CrMn4O11 (Cm) by ML-r2SCAN => density-of-states mass of conduction electrons 7.9 mₑ
LaIr4Ga6 (I-42m) by ML-r2SCAN => atomization energy per atom 5.09 eV atom⁻¹
Hf2Nb2Cu2GeAl (P-4m2) by ML-r2SCAN => negative of the ratio of the real to the imaginary part of the permittivity at 633 nm 0.02
ZnSc2SeS3 (P1) by ML-r2SCAN => magnitude of the hydrostatic piezoelectric coefficient dh 0.71 pC/N
Cs2PtCl6(111) on top of PbTe(111) by ML-r2SCAN+rVV10 => interface dipole barrier 0.29 eV
Sr2AcGaO5 (P21) by ML-r2SCAN => density-of-states mass of conduction electrons 0.40 mₑ
La2Ce6Mn12SiSn3 (C2/m) by ML-r2SCAN => spectral width of the indefinite-permittivity range 0.000 eV
Cs2LiB3F12 (R-3m) by ML-r2SCAN => effective LO phonon energy ħω_LO 33.0 meV
MgTiPt4Zn2 (P4/mmm) by ML-r2SCAN => αs (opaque sample) 41.0 %
Y3VCl6 (Cmc21), (110) surface, from the bulk band edges by ML-r2SCAN+U => CBM depth below vacuum 2.58 eV
La3MoN5(211) surface (I4/mcm), from the bulk band edges by ML-r2SCAN => CBM depth below vacuum 1.68 eV
CoAsS4 (C2/m) by ML-HSE06 => estimated Eg^dir (with SOC) 1.36 eV